Machine-learning estimates, not calculations

formula, space group, system, functional, remark, result
monoclinic HfO2, P21/c, Be on Hf's site next to Be on Hf's site, ML-HSE, shallow levels aren't counted, (2-/4-) charge transition level above the VBM 2.27 eV
sapphire (aluminum oxide), -, Be–Si complex (Be_{Al}–Si_{Al}), estimated HSE, -, E_b for Be_{Al}′ + Si_{Al}′ → (Be_{Al}-Si_{Al})′′ (energy cost of separating the pair) 0.02 eV